Machine-learning estimates, not calculations

InP, S–Li defect pair (S$_{P}$–Li$_{i}$) by ML-DFT-HSE06 → binding energy of the complex (isolated defects minus complex) for Fermi level in the middle of the gap -0.44 eV
molybdenite (MoS$_2$) in P6$_3$/mmc, La–Nb defect pair (La$_{Mo}$–Nb$_{Mo}$) by ML-DFT-HSE06 (remark: shallow levels aren't counted) → ε(2-/1-) − E$_v$ 0.78 eV